Values estimated by a neural network for materials that may not exist.

Formula  Symmetry  Theory  low-frequency dielectric constant
ordered K2.5Li0.5Bi  P6_3/mmc  ML-r2SCAN meta-GGA  12.2
Sc2Be3C3  P2_1  ML-r2SCAN meta-GGA  25.2
AuV13Mo14O77  R3  ML-r2SCAN and r2SCAN+rVV10  22.1
As  Cmc2_1  ML-HSEsol  10.6